The following values are all machine-learning estimates of the named functional's results, rather than calculations or measurements. Some random noise has been added.

Here the relaxed interfacial work of separation for the TiN(001)/caesium chloride-type RuSi(110) junction incorporating 3.7e14 atoms/cm² of B (remark: not checked against measurements) is given by estimated r2SCAN as about 1.99 J/m2.
The table lists the estimated r2SCAN+rVV10 relaxed work of separation for TiN(110) (rock salt structure) coated with Mo(110), with H at an areal density of 3.3 nm^-2 at the boundary (remark: this method has passed no lab check, and failed one on pairs that react) as about 3.1 J/m².
Q: What is the estimated r2SCAN+rVV10 work of separation for Be(0001) on Nb-ended NbB2(0001) (aluminium diboride structure) with Si at an areal density of 3.4 nm^-2 where the two meet (remark: this method has passed no lab check, and failed one on pairs that react)? A: 3.07 J/m2.
Note on the Pb(111)/baddeleyite-type ZrO2(-111) stack with 3.8e14 atoms/cm² of S between the layers (remark: not checked against measurements): relaxed adhesion energy (work per area to split the interface, minimized over which surface keeps the impurity) with estimated r2SCAN is 0.5 J/m2.
The value we adopt for the estimated r2SCAN interfacial segregation energy of Li at an interstitial site at the boundary between Ge(001) and a film of TiPt3 (remark: an idealized interface) is -0.83 eV.
In this work, the neutral-pair binding energy (positive when the pair is more stable than its separate neutral parts) for CaF2 (Fm-3m) with a single vanadium interstitial sitting right next to the Ca vacancy at the estimated HSE06 level is 10.6 eV.
In estimated r2SCAN, the work of separation after relaxation associated with the Mg(0001)/LiF(110) (rock salt structure) boundary decorated with 2.6 Si atoms per square nanometre (remark: not checked against measurements) is 0.77 J/m2.
When the first-neighbour pair formed by a single C interstitial and the Ta_i defect in polar orthorhombic HfO2 is treated with estimated HSE06, the complex binding energy (sum of the two neutral formation energies minus that of the neutral pair) is 3.31 eV.
The estimated HSE06 result for the neutral-pair binding energy of one Na atom in an interstitial position as a nearest neighbour of substitutional In on the N site in orthorhombic Si2N2O is 3.1 eV.
